Machine-learning estimates, not calculations

With ML-estimated HSE, we obtain for a beryllium–silicon defect pair (Be_Hf–Si_Hf) in ferroelectric orthorhombic HfO₂ (remark: shallow levels aren't counted) a trap depth E_c − E_t (2-/4-) of 0.74 eV. Calculations on an antimony–yttrium defect pair (Sb_Hf–Y_Hf) in zircon-type HfSiO₄ with ML-HSE (remark: shallow levels aren't counted) yield a trap depth E_c − E_t (0/2-) of 2.68 eV. Calculations on a silicon–carbon defect pair (Si_Al–Cᵢ) in theta-Al₂O₃ with surrogate HSE yield an association energy for Si_Al⁺ + Cᵢ⁻ -> (Si_Al-Cᵢ)⁰ (positive = bound) of 1.18 eV. Calculations on a germanium–tungsten defect pair (Ge_La–W_La) in hexagonal La₂O₃ with ML-predicted HSE yield an association energy for Ge_La⁺ + W_La²⁺ -> (Ge_La-W_La)³⁺ (positive = bound) of 0.42 eV. Calculations on Be on C's site next to Be on C's site in C (Fd-3m) with ML-predicted HSE yield an association energy for Be_C²⁻ + Be_C⁻ -> (Be_C-Be_C)³⁻ (positive = bound) of -1.48 eV. With ML-predicted r²SCAN, we obtain for migration of the Hf_C–V_C pair in 4H-SiC (q=+4) a migration barrier of 4.83 eV. Calculations on a magnesium–strontium defect pair (Mg_Ga–Sr_Ga) in wurtzite GaN with surrogate HSE yield an association energy for Mg_Ga⁻ + Sr_Ga⁰ -> (Mg_Ga-Sr_Ga)⁻ (positive = bound) of 0.29 eV. With ML-estimated HSE, we obtain for Moᵢ diffusion in tetragonal ZrO₂ (q=+2) a migration barrier of 2.18 eV. Calculations on Brᵢ diffusion in diamond-cubic Si (q=+3) with ML-estimated r²SCAN yield a migration barrier of 1.89 eV. Calculations on a gallium–germanium defect pair (Ga_O–Ge_Si) in α-quartz SiO₂ with ML-HSE (remark: shallow levels aren't counted) yield a trap level E_t − E_v (4+/3+) of 0.22 eV. Calculations on an arsenic–boron defect pair (As_O–B_Ti) in anatase TiO₂ (I4₁/amd, no. 141) with surrogate HSE (remark: shallow levels aren't counted) yield a trap level E_t − E_v (4+/2+) of 2.51 eV. With ML-HSE, we obtain for a sodium–copper defect pair (Na_In–Cuᵢ) in bixbyite In₂O₃ (Ia3̄, no. 206) an association energy for Na_In⁻ + Cuᵢ²⁺ -> (Na_In-Cuᵢ)⁺ (positive = bound) of 2.72 eV. With ML-predicted HSE, we obtain for a copper–niobium defect pair (Cu_Zn–Nb_Zn) in wurtzite ZnO an association energy for Cu_Zn⁰ + Nb_Zn³⁺ -> (Cu_Zn-Nb_Zn)³⁺ (positive = bound) of 0.16 eV. With ML-HSE, we obtain for a beryllium–phosphorus defect pair (Be_Y–P_Y) in cubic Y₂O₃ an association energy for n-type limit, E_F = E_c (positive = bound) of -0.2 eV. Calculations on Si on Ga's site next to interstitial Cl in β-Ga2O3 (C2/m) with ML-HSE yield an association energy for neutral pair from neutral constituents (positive = bound) of 1.04 eV. Calculations on Mo on La's site next to interstitial Na in rhombohedral LaAlO3 (R-3c) with surrogate HSE (remark: shallow levels aren't counted) yield a trap level E_t − E_v (2+/+) of 3.29 eV.